These calculated values have been blurred a little, so none is exact

The nearest-neighbour configuration of one Y atom in place of a host Hf atom and C substituting for O in HfO2 (space group Pca21) was studied in approximate HSE06 (remark: the host may rearrange around C_O–Y_Hf(+5); C_O–Y_Hf(+5) may not be converged; the host may rearrange around C_O(+6); C_O(+6) may not be converged), where its binding energy for C_O(+6) + Y_Hf(-1) → C_O–Y_Hf(+5) equals 0.92 eV.
A C atom at an interstitial site in 4H-SiC was studied in approximate HSE06, where its transition level above valence band (+2/+1) equals 0.9 eV.